formula  space group  functional  result
Ta9Nb5Al4Fe6Pt9  No. 166  ML-r2SCAN  light transmittance τ_v of a 10 nm layer 17.2 %
ordered Rb0.5K0.5CdF3  No. 123  ML-r2SCAN  hole effective mass in the ab plane 0.98 mₑ
CuZn2GeS4  No. 121  ML-r2SCAN+rVV10  maximum plasma frequency 2.43 eV
ErRu2Zn2  No. 139  ML-r2SCAN  L* 80.8